# Neural-network predictions for materials that may not exist

[ML-r2SCAN with HSE06 band edges] radium gallium oxide Ra3Ga2O6 (I4/mmm), Ra-on-Ga antisite defect (remark: further charges may be stable): (0/-1) charge transition level above the VBM = 0.8 eV
[ML-r2SCAN+rVV10] 1L tin monoxide supported on titanium (0001): work per unit area to rigidly separate the interface = 1.7 J/m^2
[an ML model of a dielectric-dependent hybrid+SOC] silver niobate/BaZr0.75Ge0.25O3, coherently strained to (001)-oriented BaZr0.75Sn0.25O3 (remark: this method failed a lab check): conduction band lineup (BaZr0.75Ge0.25O3 measured from AgNbO3) = 2.2 eV
[ML-r2SCAN+rVV10 with HSE06 band edges] tetragonal iron palladium (001)/trigonal BaMg2Bi2 (0001) stack (remark: this method failed a lab check): electron injection barrier = 0.2 eV
[ML-r²SCAN] MgHf2 intermetallic (I4/mmm), (101) slab: E_surf = 1.7 J/m^2
[ML-r2SCAN+rVV10 with HSE06 band edges] tetragonal zinc germanium phosphide (100)/orthorhombic magnesium dititanate (110): valence band lineup (ZnGeP2 measured from MgTi2O5) = 3.0 eV
[ML-r2SCAN+rVV10] BaMgGeSe4 (P21/m), (010) slab: ionization energy = 5.9 eV
[ML-r2SCAN+rVV10] Cu2MnSe3 (P21/m), (10-1) surface: electron work function = 5.5 eV
[ML-r²SCAN] iridium (Fm-3m), isolated Ge impurity: enthalpy of solution from the pure element = 0.5 eV
[ML-r²SCAN] Ca3Ni6SnLu2 intermetallic (R-3m): B0 = 83 GPa
[ML-r²SCAN] Rh2Sn–Ga2AsSb (001) interface: areal energy density of the interface = 0.3 J/m^2
[ML-r²SCAN] Na4OCl2 (I4/mmm): electronic contribution to the dielectric constant from r2SCAN = 2.5
[ML-HSE06] Fe3RuO8 (P2): estimated energy gap = 0.8 eV
[ML-HSE06+D3] lanthanum indium oxide (Cmc21), neutral vacant O site, O-rich: energy of formation = 4.0 eV
[ML-r2SCAN+U] Cs2Ho2CrCu2O9 (P21/m): mh* = 3 m_0
[ML-r²SCAN] HAlO2 (R-3m): lattice contribution to the thermal conductivity at 300 K (directional average, single isotope per element, r2SCAN + BTE) = 49 W/m-K
[ML-r²SCAN] Sr4AlCuS3O15 (C2/c): average electron effective mass = 0.8 m_0
[ML-r2SCAN+rVV10] trigonal SrGeTeO6 (0001) on top of cubic TbHg (110) (remark: this method failed a lab check): separation work = 1.9 J/m^2
[ML-r2SCAN+rVV10] I-42d CuAlS2(110) on P63/mmc K3Sb(0001) (remark: this method failed a lab check): separation work = 0.5 J/m^2
[ML-r²SCAN] HfCuAs (Pnma), (101) surface: electron work function = 4.3 eV
[an ML model of a dielectric-dependent hybrid+SOC] BaTi0.5Ge0.5O3/La0.5Bi0.5Ga0.25Sc0.75O3, coherently strained to (001)-oriented PbSnO3 (remark: this method failed a lab check): valence band lineup (BaTi0.5Ge0.5O3 measured from La0.5Bi0.5Ga0.25Sc0.75O3) = -0.6 eV
[ML-r²SCAN] vanadium platinum silicide VPtSi (Pnma), (010) slab: E_surf = 2.2 J/m^2
[ML-r2SCAN+rVV10] Be5PoTe4 (R3m): estimated energy gap = 1.9 eV
[ML-r²SCAN] Ta3Mn9Cu6Ir6W2 (P4mm): B0 = 185 GPa